Machine-learning estimates, not calculations

4H-SiC, complex formed by a magnesium atom occupying a silicon lattice site and a sulfur atom occupying a carbon lattice site by ML-HSE06 hybrid DFT → binding energy (positive if they attract) (Mg_Si(-2) + S_C(+2) → Mg_Si–S_C(0)) 2.67 eV
hexagonal La2O3, complex formed by an interstitial carbon atom and an interstitial chlorine atom by estimated HSE06 hybrid DFT → binding energy (positive if they attract) (C_i(+2) + Cl_i(-1) → C_i–Cl_i(+1)) 1.18 eV